Crystal  Space group  System  Method  Site-exchange energy for two neighboring atoms [eV]
Ga6Fe11Co intermetallic  Pm  pair of Ga_Fe and Fe_Ga antisite defects, charge: 0  ML-r2SCAN  0.07
PtGeO4  P2/m  pair of Ge_Pt and Pt_Ge antisite defects, charge: 0  ML-r2SCAN  -0.01
La4FeSb2O10  Pbcm  pair of La_Sb and Sb_La antisite defects, charge: 0  ML-r2SCAN  1.38
gamma-brass Co2Zn11  -  pair of Co_Zn and Zn_Co antisite defects, charge: 0  ML-r2SCAN  0.04
BaZn15S16  Cmc21  Ba and S on each other's sites, charge: 0  ML-r2SCAN+rVV10  7.12
Sc2NB2  Cmmm  pair of N_Sc and Sc_N antisite defects, charge: 0  ML-r2SCAN  10.28
V13O16  I-43m  V and O on each other's sites, charge: 0  ML-r2SCAN  8.38
Bi3Te2S  P-3m1  Bi and Te on each other's sites, charge: 0  ML-r2SCAN+rVV10  -0.01
yttrium bismuth oxide (Y3BiO6)  Ia-3  pair of Bi_Y and Y_Bi antisite defects, charge: 0  ML-r2SCAN  0.42
ZrCu4Au intermetallic  F-43m  pair of Au_Cu and Cu_Au antisite defects, charge: 0  ML-r2SCAN  0.64
aluminate sodalite Cd4Al6O12S  -  pair of Al_S and S_Al antisite defects, charge: 0  ML-r2SCAN  9.10
MgGeO3  Pnma  pair of Mg_Ge and Ge_Mg antisite defects, charge: 0  ML-r2SCAN  1.62
Fe4RuIr3 intermetallic  I4/mmm  pair of Ir_Fe and Fe_Ir antisite defects, charge: 0  ML-r2SCAN  0.26
Sn7ZrO16  I-4m2  Sn and Zr on each other's sites, charge: 0  ML-r2SCAN  -0.12
C13H17NO3S3  P-1  pair of C_O and O_C antisite defects, charge: 0  ML-r2SCAN  1.89
InSiP3  Pnma  In and Si on each other's sites, charge: 0  ML-r2SCAN  1.64